ML estimates (not calculations):

## Na6SrO4 [P63mc]
ML-DFT (r2SCAN) results
remark: without LO-TO splitting
top zone-centre optical mode: 452 1/cm